About these data: all values are estimated by a machine-learned model of the named method and are neither calculated nor measured. Some random noise has been added.

Within ML-estimated DFT-r2SCAN, the dopant segregation energy (best interface site relative to the semiconductor interior, negative if the interface is preferred) for interstitial zirconium sitting between the Ga0.9Al0.1O1.5 film and the Si(001) surface (remark: an idealized interface; a learned potential made the glass) comes to -2.6 eV.
The segregation energy per atom (most stable interface position minus a position inside the semiconductor) for the Mo3Ge (A15)/SiGe(110) interface with the Cu_i defect (remark: an idealized interface), according to ML-estimated DFT-r2SCAN, is about -1.6 eV.
For one aluminum atom in an interstitial position sitting between the Ho2Si2O7 film and the Si(001) surface (remark: an idealized interface; a learned potential made the glass), the interfacial segregation energy expected from ML-estimated DFT-r2SCAN is about -5.70 eV.
If ML-estimated DFT-r2SCAN is used for one hydrogen atom in an interstitial position at the boundary between Si(001) and a film of La2O3 (remark: an idealized interface; a learned potential made the glass), the resulting segregation energy (best interface site versus semiconductor bulk, negative values favour pile-up) is -0.60 eV.
Entry for an interstitial tantalum atom sitting between the Nb (bcc) film and the SiGe(110) surface (remark: an idealized interface): ML-estimated DFT-r2SCAN segregation energy (negative when the best interface site is more stable than a site inside the semiconductor) = -3.4 eV.
Entry for a single carbon interstitial sitting between the Lu0.8Nb0.2O1.7 film and the Ge(001) surface (remark: an idealized interface; a learned potential made the glass): ML-estimated DFT-r2SCAN segregation energy (minimum dopant energy over interface sites minus its energy within the semiconductor) = -1.8 eV.
Within the ML-estimated DFT-r2SCAN approximation, the best-site segregation energy (interface minus semiconductor interior) for an extra molybdenum atom between lattice sites at the interface of Ti2Pd (relaxed from COD 1522585) on Si(110) (remark: an idealized interface) takes the value -2.0 eV.
[ML-estimated DFT-r2SCAN] The segregation energy per dopant atom for the germanium-on-Si substitution at the interface of MgGa2 (relaxed from COD 1523559) on Si(111) (remark: an idealized interface) is -0.3 eV.
For the segregation energy (minimum dopant energy over interface sites minus its energy within the semiconductor) for the H_i defect placed at the La (fcc)-on-Si(001) interface (remark: an idealized interface), the ML-estimated DFT-r2SCAN value is -2.0 eV.
Result for an interface between TiAl (L10) and Si(001) containing interstitial sodium (remark: an idealized interface), ML-estimated DFT-r2SCAN level, bulk-to-interface transfer energy (dopant energy at the best interface site minus that in the semiconductor): -0.8 eV.
The ML-estimated DFT-r2SCAN value of the segregation energy (energy change on moving the dopant from inside the semiconductor to its most stable interface site) for a substitutional selenium atom where Sn meets Si(001) (remark: an idealized interface) is about -2.27 eV.
With the ML-estimated DFT-r2SCAN functional, the minimum segregation energy (interface minus semiconductor interior, at the most favourable site) for an interface between Y2Au and Ge(001) containing one hafnium atom in an interstitial position (remark: an idealized interface) works out to -1.31 eV.
Density functional theory with ML-estimated DFT-r2SCAN puts the dopant segregation energy for beryllium substituting for Ge at the Tl/Ge(110) interface (remark: an idealized interface) at about -0.4 eV.
